Machine-learning estimates, not calculations

ML-r2SCAN+rVV10 run on titanium nitride (100)/titanium aluminide (110) finished: W_sep = 2.04 J/m²
ML-r2SCAN+rVV10 run on cubic copper(I) iodide (110)/rubidium oxide (111) finished: W_sep = 0.32 J/m²